Task: estimate the ML-r²SCAN+rVV10 result for Au2HfTe3 in #12.
Answer: hole effective mass 0.41 m_e

Task: estimate the ML-r²SCAN, quasi-harmonic to first order result for YSbO4 in #14.
Answer: mean linear thermal expansion coefficient at room temperature from r2SCAN 4.4 ppm/°C

Q: What does ML-HSE06+SOC give for the In0.3125Ga0.6875As0.8125Sb0.1875/Zn0.375Mg0.625Se interface on GaSb(110) (remark: this method failed a lab check)?
A: The conduction band discontinuity ΔE_c (positive if higher in Zn0.375Mg0.625Se) is 0.85 eV.

Q: What does ML-HSE give for In2(TeO3)3 (010) in #62 (from the bulk band edges)?
A: The ionisation energy is 7.35 eV.

Task: estimate the ML-r²SCAN+rVV10 result for F-43m YNiSb(110) on P42/mnm TiO2(100), fit 2 (remark: this method failed a lab check).
Answer: work of separation per unit area 1.30 J/m2

Task: estimate the ML-r²SCAN+rVV10 result for Ag–Ge–Te glass (8 at.% Ag, 17 at.% Ge and 75 at.% Te) (remark: a learned potential made the glass).
Answer: elastic modulus (E) 24.1 GPa

Task: estimate the ML-r²SCAN+rVV10 result for CuAu(101) bonded to tantalum nitride (11−20) (ε-TaN structure) (remark: this method failed a lab check).
Answer: interface separation energy 1.66 J/m2

Task: estimate the ML-r²SCAN+rVV10 result for Y6Bi3TeN5 in #132.
Answer: compression modulus 65 GPa

Task: estimate the ML-r²SCAN result for V(AsO3)(O2) in #9.
Answer: static ε_r 10.6

Task: estimate the ML-r²SCAN+rVV10 result for monoclinic lanthanum disilicate (011) on a C15 PrPt2(100) substrate, coincidence cell 2 (remark: this method failed a lab check).
Answer: work of separation per unit area 1.78 J/m2

Q: What does ML-HSE06 with spin-orbit coupling where it matters, over all directions give for Ba4P2WO12 in #166?
A: The conduction-band effective mass is 2.39 m_e.

Q: What does ML-r²SCAN give for Ba8Br5 in C2/m?
A: The compression modulus is 13.2 GPa.

Task: estimate the ML-r²SCAN result for Li2AgTaTe4 (001) in #111.
Answer: surface energy per unit area 0.17 J/m2

Task: estimate the ML-r²SCAN+U and HSE06 result for Cs2NaFeF6 in #225.
Answer: static ε_r 7.0

Q: What does ML-r²SCAN+rVV10 give for monolayer PtSe2 on HfSiS?
A: The unrelaxed separation energy per unit area is 0.30 J/m2.

Q: What does ML-r²SCAN give for the (110) surface of MnNi4IrPd in Pmn21?
A: The surface energy per unit area is 2.11 J/m2.

Q: What does ML-r²SCAN with HSE06 band edges give for a substitutional Cl impurity at the O site in Ba2V3O9 in #9 (remark: further charges may be stable)?
A: The E(+1/0) - E_VBM is 1.73 eV.

Task: estimate the ML-r²SCAN result for an YIn3 contact on β-Ga2O3(100).
Answer: interface energy -2.76 J/m2

Q: What does ML-r²SCAN+U give for Ba7YbCo4Cu3O16 in #113?
A: The estimated E_g is 0.71 eV.

Q: What does ML-r²SCAN+rVV10 with HSE06 band edges give for orthorhombic strontium bismuth tantalate (100) grown on nitrogen(100) (Fd-3m)?
A: The valence band discontinuity ΔE_v (positive if higher in SrBi2Ta2O9) is 0.14 eV.

Q: What does ML-r²SCAN with HSE06 band edges give for a dihafnium silicide contact on AlGaN2(0001) (remark: this method failed a lab check)?
A: The E_c − E_F at the interface is 0.78 eV.

Task: estimate the ML-r²SCAN result for B0.35Al0.28Zr0.27Sr0.1Ox glass (remark: a learned potential made the glass).
Answer: DC dielectric constant 10.5

Q: What does ML-r²SCAN give for a neutral Se vacancy in Sr3SnSeS3 in R3m (Se-rich)?
A: The E_form is 4.28 eV.

Q: What does ML-r²SCAN give for Sb12SiO20 (110) in #197?
A: The ionisation energy is 5.69 eV.

Q: What does an ML model of a learned potential give for amorphous Ti48As34Sr10Y8 oxynitride with 15% N?
A: The dens. is 4.36 g/cm³.

Q: What does an ML model of a dielectric-dependent hybrid+SOC give for the Sr0.5Pb0.5SnO3/barium stannate interface on NdScO3(001) (remark: this method failed a lab check)?
A: The valence band discontinuity ΔE_v (positive if higher in Sr0.5Pb0.5SnO3) is 1.10 eV.

Task: estimate the ML-r²SCAN+rVV10 result for AgPbAlSe3 in #44.
Answer: formation enthalpy -0.63 eV atom⁻¹

Task: estimate the ML-r²SCAN, averaged at 300 K, over all directions result for MgBeSi2N4 in #82.
Answer: mean hole effective mass m_h* 1.86 m_e

Q: What does ML-r²SCAN give for LaTi2GaSi in #129?
A: The estimated E_g is 0.00 eV.

Task: estimate the ML-r²SCAN+rVV10 on a learned potential's paths result for Mo vacancy (V_Mo) diffusion in ordered W0.25Mo0.75Se2 in #187 (ion charge: 2, path: the easiest).
Answer: barrier height for migration 2.00 eV

Task: estimate the ML-r²SCAN+rVV10 result for cubic SiGe(110) on a trigonal Cs2PtC2(10-10) substrate (remark: this method failed a lab check).
Answer: work of separation per unit area 0.42 J/m2

Task: estimate the ML-r²SCAN result for SiLaTaOx glass (Si:La:Ta = 76:18:6) (remark: a learned potential made the glass).
Answer: E_form -3.06 eV atom⁻¹